formula; space group; case; theory; remark; result
Sb; R-3m, #166; dilute Ag impurity; ML-r2SCAN+rVV10; -; dissolution energy from the elemental solute 0.87 eV
a-Si0.8Dy0.2O1.9 on a monolayer WS2 substrate; -; -; ML-r2SCAN with hybrid band edges; "a learned potential made the glass; this method failed a lab check; 4f levels left out"; electron barrier from WS2 into Si0.8Dy0.2O1.9 2.44 eV
MoNb2S7 (molybdenum niobium sulfide); I-4, #82; -; ML-DFT-r2SCAN; without LO-TO splitting; highest-frequency Γ mode without LO–TO splitting 455 cm⁻¹
Al alloyed with Zr (T = 700 K); -; -; ML-DFT-r2SCAN; -; Gibbs energy of GB segregation -0.43 eV
amorphous 53GeO2–30SnO2–17SiO2 (mol%); -; -; ML-DFT-r2SCAN; a learned potential made the glass; total dielectric constant (electronic + ionic) 7.8
Ba2Cu2TcF12; P-1; -; ML-r2SCAN+U; -; effective mass of a hole (m*h) 23.0 m_0
Ga2(PO4)(OH); P1, #1; -; ML-DFT-r2SCAN; -; effective mass of a hole (m*h) 5.7 m_0
amorphous Si0.44La0.38Al0.18O1.382N0.225; -; -; ML-DFT-r2SCAN; a learned potential made the glass; ΔEf -3.02 eV per atom
NH4LaCl4; I41/a, #88; -; ML-DFT-r2SCAN; -; effective mass of a hole (m*h) 3.9 m_0
FrCsTl2Pd2Br8(111) surface; C2, #5; from the bulk band edges; ML-r2SCAN+rVV10; -; IP 5.84 eV
monolayer Sb2Te3 in contact with Ag(110); -; -; ML-r2SCAN+rVV10 with HSE06 band edges; this method failed a lab check; φBn -0.32 eV
amorphous C41H34Si25 (2.065 g/cc); -; -; ML-r2SCAN+rVV10; a learned potential made the glass; Young's modulus of elasticity 136 GPa
amorphous Ga9Te89Se2; -; -; ML-r2SCAN+rVV10; a learned potential made the glass; energy of formation 0.03 eV per atom
BaPd(BO3)2; C2/c, #15; -; ML-DFT-HSE06; -; predicted bandgap energy 2.44 eV
K2CaZrMo4O16(100) surface; C2/m, #12; -; ML-r2SCAN+rVV10; -; IP 6.61 eV
BaTiO3/LaScO3 on BaSnO3(001); -; -; an ML model of a dielectric-dependent hybrid with spin–orbit coupling; this method failed a lab check; electron barrier from BaTiO3 into LaScO3 2.72 eV
RaHgS2 (radium mercury sulfide); R-3m, #166; -; ML-r2SCAN+rVV10; -; predicted bandgap energy 2.63 eV
Dy6W2C (dysprosium tungsten carbide); P4/mmm, #123; (001)-oriented surface; ML-r2SCAN+rVV10; -; surface formation energy 1.02 J m⁻²
amorphous 54.2Ta2O5–12.5Lu2O3–18.3GeO2–15BaO (mol%); -; -; ML-r2SCAN with HSE06's shift; "a learned potential made the glass; this method failed a lab check"; predicted Tauc bandgap Eg 4.84 eV
Y21Al3SiSnPt5; P63/mmc, #194; -; ML-DFT-r2SCAN; without LO-TO splitting; highest-frequency Γ mode without LO–TO splitting 240 cm⁻¹
tetragonal Cs2HgO2(110) deposited on orthorhombic Ca2Ga2O5(010); -; -; ML-r2SCAN+rVV10 with HSE06 band edges; -; hole barrier from Cs2HgO2 into Ca2Ga2O5 0.24 eV
Ag2ZnSiTe4; Pmn21; (010) surface; ML-DFT-r2SCAN; -; IP 4.91 eV
bilayer TcO3F; -; -; ML-r2SCAN+rVV10; this method failed a lab check; reversible work of separation per unit interface area 0.277 J m⁻²
Mg2Pd4GaAl; P4/mmm; -; ML-DFT-r2SCAN; -; formation enthalpy -0.77 eV per atom
intermetallic Ta2MoRh; Fm-3m, #225; -; ML-DFT-r2SCAN; -; predicted bandgap energy 0.00 eV
intermetallic WAl; P213, #198; -; ML-DFT-r2SCAN; without LO-TO splitting; highest-frequency Γ mode without LO–TO splitting 386 cm⁻¹
intermetallic Zr3Pd4Bi4; Pm, #6; -; ML-DFT-r2SCAN; -; plasma frequency ωp 1.37 eV
Pd5GaAu3In; P4/nmm; (001) surface; ML-DFT-r2SCAN; -; electron work function 5.05 eV
monolayer Bi2Se3 on Sn(101); -; -; ML-r2SCAN+rVV10 with HSE06 band edges; this method failed a lab check; φBn -0.78 eV
MgMnGe (magnesium manganese germanide); Pnma, #62; (112)-oriented surface; ML-DFT-r2SCAN; -; electron work function 4.12 eV
junction between β-Ga1.5Al0.5O3 and β-AlGa0.5In0.5O3 on β-Al1.5In0.5O3(001); -; -; an ML model of a dielectric-dependent hybrid with spin–orbit coupling; this method failed a lab check; electron barrier from β-Al0.5Ga1.5O3 into β-AlIn0.5Ga0.5O3 -0.24 eV
film of orthorhombic ScSi(001) on orthorhombic Pd2B(010); -; -; ML-r2SCAN+rVV10; this method failed a lab check; work of separation (WoS) 2.70 J m⁻²